Surrogate-model predictions

estimated r²SCAN+rVV10 gives Pd₄S (001) (P4̄2₁c) on top of TbMg (100) (Pm3̄m) a work of separation of 4.3 J/m².

estimated r²SCAN+rVV10 gives Ta (110)/Li₃PO₄ (010) (remark: this method failed a lab check: a work of adhesion's change between two substrates) a work of separation of 0.8 J/m².

estimated r²SCAN+rVV10 gives HoTe (100) (Fm3̄m) on top of ZnS (100) (F4̄3m) (remark: this method failed a lab check: work of separation) a work of separation of 0.9 J/m².

estimated r²SCAN+rVV10 gives Au (100) (Fm3̄m) on top of RbHgF₃ (110) (Pm3̄m) (remark: this method failed a lab check: work of separation) a work of separation of 1 J/m².

estimated r²SCAN+rVV10 gives Os(0001) on Si3N4(0001) (β-silicon nitride structure) (remark: this method failed its lab check) a work of separation of 2.9 J/m².

estimated r²SCAN+rVV10 gives Cs₂SnCl₆ (110) (Fm3̄m) on top of Na₂Te (110) (Fm3̄m) a work of separation of 0.3 J/m².

estimated r²SCAN+rVV10 predicts that P4/mmm FePd(001) on I41/a SrZnF4(001) (remark: this method failed a lab check: work of separation) has a work of separation of 1.2 J/m².

estimated r²SCAN+rVV10 predicts that TaB₂ (101̄2) (P6/mmm) on top of CsH (100) (Fm3̄m) (remark: this method failed a lab check: work of separation) has a work of separation of 1.4 J/m².

estimated r²SCAN+rVV10 gives Ga (001) (Cmce) on top of RbLaS₂ (0001) (R3̄m) (remark: this method failed a lab check: work of separation) a work of separation of 0.3 J/m².

estimated r²SCAN+rVV10 gives Au (111) (Fm3̄m) on top of LaSe (100) (Fm3̄m) a work of separation of 2 J/m².

estimated r²SCAN+rVV10 gives P-6m2 MoP(10-10) on Pnma PbBr2(001) (remark: this method failed a lab check: work of separation) a work of separation of 0.5 J/m².

estimated r²SCAN+rVV10 gives K₃Sb (101̄0) (P6₃/mmc) on top of BaCu₂S₂ (100) (Pnma) a work of separation of 1.1 J/m².

estimated r²SCAN+rVV10 gives Ir (100) (Fm3̄m) on top of TiW (111) (Fd3̄m) [bcc (111)] a work of separation of 6.5 J/m².

estimated r²SCAN+rVV10 predicts that RuAl (110)/Ti-terminated CaTiO₃ (010) (remark: this method failed a lab check: a work of adhesion's change between two substrates) has a work of separation of 1.8 J/m².

estimated r²SCAN+rVV10 predicts that Nb₃Se₄ (112̄0) (P6₃/m) on top of TlI (001) (Cmcm) (remark: this method failed a lab check: work of separation) has a work of separation of 0.5 J/m².

estimated r²SCAN+rVV10 predicts that Fm-3m Pd(111) on F-43m GaN(111)A (remark: this method failed a lab check: work of separation) has a work of separation of 3.8 J/m².